Surrogate-model predictions

Crystal, Symmetry, Case, Method, Result
rhombohedral LaAlO₃, -, (In(Al) + N(O)) complex, surrogate HSE06, binding energy (positive if they attract) (In_Al(0) + N_O(+1) → In_Al–N_O(+1)) 0.21 eV
o-HfO₂, "Pca2₁, no. 29", (Ta(Hf) + Niᵢ) complex, ML-estimated HSE06, binding energy (positive if they attract) (between neutral defects) 0.53 eV
beta-Ga₂O₃, "C2/m, no. 12", (Mo(Ga) + v(Ga)) complex, surrogate HSE06, binding energy (positive if they attract) (Mo_Ga(+2) + v_Ga(-1) → Mo_Ga–v_Ga(+1)) 2.12 eV
cassiterite (SnO₂), -, (Sc(Sn) + Se(O)) complex, ML-predicted HSE06, binding energy (positive if they attract) (Sc_Sn(+1) + Se_O(+2) → Sc_Sn–Se_O(+3)) 2.74 eV
zircon (ZrSiO₄), -, (Al(Si) + C(Si)) complex, ML-predicted HSE06, binding energy (positive if they attract) (Al_Si(-1) + C_Si(0) → Al_Si–C_Si(-1)) 0.22 eV
monoclinic ZrO2, P21/c, Al on Zr's site next to In on Zr's site, surrogate HSE06, binding energy (positive if they attract) (Fermi level at the host's own trapped hole's level) 1.22 eV
B1 MgO, -, (As(Mg) + N(O)) complex, surrogate HSE06, binding energy (positive if they attract) (As_Mg(-1) + N_O(-1) → As_Mg–N_O(-2)) 0.31 eV
tetragonal SrTiO₃, "I4/mcm, no. 140", (Si(O) + v(O)) complex, ML-HSE06, binding energy (positive if they attract) (Si_O(+4) + v_O(+2) → Si_O–v_O(+6)) 0.19 eV
wurtzite GaN, P63mc, Hf on Ga's site next to interstitial F, ML-predicted HSE06, binding energy (positive if they attract) (Fermi level at the conduction band's bottom) 1.03 eV
3C-SiC, F-43m, Be on Si's site next to Bi on C's site, surrogate HSE06, binding energy (positive if they attract) (Be_Si(0) + Bi_C(+2) → Be_Si–Bi_C(+2)) 2.85 eV
2H-MoS₂, -, (Ca(Mo) + N(S)) complex, ML-predicted HSE06, binding energy (positive if they attract) (Ca_Mo(-2) + N_S(-1) → Ca_Mo–N_S(-3)) -0.55 eV
ordered Hf₀.₅Zr₀.₅O₂, "Pc, no. 7", "(Fe(Hf) + Zn(Hf)) complex, atomically ordered alloy", estimated HSE06, binding energy (positive if they attract) (Fermi level at mid-gap) -0.13 eV